Estimates, from a fitted model

Columns: ML-estimated bandgap [eV]; ML-estimated Debye temperature [K]; ML-estimated modulus of elasticity [GPa]
BTiSi4N7, 3.74 875 322
Co2.7Ni0.3O4, 1.36 510 189
BaS0.97Se0.03, 3.72 242 66
Rb8GeO6, 2.78 197 30.4
Sr3Bi1.06N0.485I0.485O0.05, 0.95 200 58
RbCd4Ga5Se11.85S0.15, 2.22 196 43.9
TaAlBa2O6, 4.58 482 258
P4Ag2O11, 4.86 326 52